ML-r2SCAN+D3 gives non-crystalline Si₁₂Sb₂₂Te₅₃S₁₃ (at.%) (remark: a learned potential made the glass) a formation energy of -0.09 eV/atom.
ML-r2SCAN+rVV10 predicts that non-crystalline (In₂O₃)₀.₅₅(GeO₂)₀.₂₆₄(SnO₂)₀.₀₉₃(ZnO)₀.₀₉₃ (remark: a learned potential made the glass) has a formation energy of -1.77 eV/atom.